Surrogate-model predictions

formula; theory; W_sep [J/m²]
Ir4Si5(001) on top of MgAg(111); estimated r²SCAN+rVV10; 2.4